interface of Zn0.125Cd0.875S0.1875Se0.8125 with In0.375Al0.625As0.25Sb0.75, (001) orientation, at the in-plane lattice constant of InAs0.625P0.375 by ML-HSE06 + SOC (remark: this method failed a lab check) → E_v(Zn0.125Cd0.875S0.1875Se0.8125) - E_v(In0.375Al0.625As0.25Sb0.75) -1.35 eV
Sc2S3 (Fddd) by ML-r²SCAN → electron band mass 0.55 mₑ
Rb4Li2FeMoF12 (I-42d), calculated at 300 K by ML-r2SCAN+U → κ_L (isotopically pure) 1.02 W m⁻¹ K⁻¹
Nb2Te2O11 (P21) by ML-r²SCAN → heat of formation -1.85 eV/atom
GaAlSb2 (R3m) by ML-r²SCAN → ion-clamped dielectric constant 12.5
Ca2Mg6ZnN6 (P63/mmc), calculated at 300 K by ML-r²SCAN → κ_L (isotopically pure) 8.0 W m⁻¹ K⁻¹
Sr4CoSbO8 (Cmmm) by ML-r2SCAN+U → electron band mass 18.9 mₑ
bilayer of CrAgP2S6 by ML-r2SCAN+rVV10 (remark: this method failed a lab check) → interlayer separation energy 0.252 J/m²
Zn6ZrO8 (Fm-3m), calculated at 300 K by ML-r²SCAN → κ_L (isotopically pure) 3.00 W m⁻¹ K⁻¹
Sr2BiScO6 (P21/c) by ML-r²SCAN → electron band mass 0.70 mₑ
RbAu3SnGe2Te6 (P3) by ML-r2SCAN+rVV10 → estimated band gap 0.73 eV
WIrC3 (Cmcm), Ir_W + W_Ir antisite pair, charge: 0 by ML-r²SCAN → swap energy ΔE_swap for two nearby atoms 2.34 eV
Zr3C2Po (I-42m) by ML-r2SCAN, quasi-harmonic to first order → mean linear thermal expansion coefficient at room temperature from r2SCAN 7.5 ppm/K
(332) Zr4NiAg surface (P4/mcc) by ML-r²SCAN → workfunction 3.81 eV
Ta (P63/mmc), isolated Ir solute atom by ML-r²SCAN → enthalpy of solution from the pure element -1.64 eV
CaCoP2O7 (P21/c) by ML-r2SCAN+U and HSE06 → static k value 7.8
NiPd2Pt2 (I4/mmm), Pd_Pt + Pt_Pd antisite pair, charge: 0 by ML-r²SCAN → swap energy ΔE_swap for two nearby atoms 0.13 eV
Mg3TaPd4Pt8 (P3m1) by ML-r²SCAN → heat of formation -0.60 eV/atom
InSb (F-43m), interstitial S by an ML model of the study of a defect (r2SCAN, against HSE06's band edges) (remark: further charges may be stable) → E_form (mid-gap Fermi level, growth conditions favoring the defect) 1.78 eV
(001) KSr2InP3 surface (C2/m) by ML-r²SCAN → surface energy γ 0.45 J/m²
RaTh(PO4)2 (C2/c), at 300 K by ML-r²SCAN → κ_L (isotopically pure) 1.33 W m⁻¹ K⁻¹
Sr4Mg3Te2Cl10 (P-3m1) by ML-HSE06+D3 → heat of formation -2.32 eV/atom
ScAl7N8 (Cm) by ML-HSE → ion-clamped dielectric constant 4.40
ZrSi2Ge4Se2S18 (P42/mnm), sulfur-on-silicon antisite defect by ML-r2SCAN+rVV10 with HSE06 band edges (remark: further charges may be stable) → (0/-) charge transition level above the VBM 1.63 eV
BeIn2Si5S12 (P1), silicon interstitial migration, ion charge: 1, path: the easiest by ML-r2SCAN on a learned potential's paths → migration energy 1.02 eV
YZn3/AlN(10-10) by ML-r2SCAN with HSE06 band edges (remark: this method failed a lab check) → n-type SBH 2.54 eV
amorphous Ti$_{26.1}$Nb$_{3.6}$Sc$_{2}$Zr$_{1.3}$O$_{66.9}$ by ML-r2SCAN with HSE06's shift (remark: a learned potential made the glass; this method failed a lab check) → estimated Tauc bandgap E_g 4.05 eV
P63/mmc Co(10-10) on F-43m BN(110) by ML-r2SCAN+rVV10 with HSE06 band edges (remark: this method failed a lab check) → n-type SBH 3.03 eV
RaPtH3 (I4/mmm) by ML-r²SCAN → high-frequency dielectric constant ε_∞ (r2SCAN) 7.16
La8Zn8AgPt4Rh3 (Pmmm) by ML-r²SCAN → ρ(300 K) 65 μΩ-cm
Cs3KSb12O24 (P-1) by ML-r²SCAN → shear modulus 20.2 GPa
La4Ga3Sn (Pmm2) by ML-r²SCAN → bulk modulus K 54 GPa